Surrogate-model predictions

Compound & Symmetry & System & Method & Remark & Result \\
\hline
α-GaN & - & (Lu_Ga + Te_N) complex & surrogate HSE06 & - & binding energy (positive if they attract) (Lu_Ga(0) + Te_N(+2) → Lu_Ga–Te_N(+2)) 0.17 eV \\
ZnGaInO4 & P2/m, #10 & (F_O + K_i) complex, ordered alloy & ML-predicted HSE06 & - & binding energy (positive if they attract) (F_O(+1) + K_i(+1) → F_O–K_i(+2)) -0.26 eV \\
diamond-cubic Ge & - & (Cr_Ge + S_Ge) complex & surrogate HSE06 & - & binding energy (positive if they attract) (Fermi level at mid-gap) 0.7 eV \\
rutile GeO2 & - & Ga hopping between interstitial positions, +1 charge state & estimated HSE06 & - & migration barrier 0.59 eV \\
zinc-blende SiGe & F-43m & interstitial F next to interstitial K, an ordered alloy & ML-predicted HSE06 & - & binding energy (positive if they attract) (Fermi level at the valence band's top) 0 eV \\
diamond cubic Si & Fd-3m & Bi on Si's site next to I on Si's site & ML-predicted HSE06 & shallow levels aren't counted & transition level above valence band (+1/0) 0.75 eV \\
WC-type TaN & - & N-vacancy-assisted migration of N-site Zn & estimated r2SCAN & - & migration barrier 4.74 eV \\
ZnTe & F-43m, #216 & (Sn_Zn + Li_i) complex & surrogate HSE06 & - & binding energy (positive if they attract) (Fermi level at mid-gap) 0.23 eV \\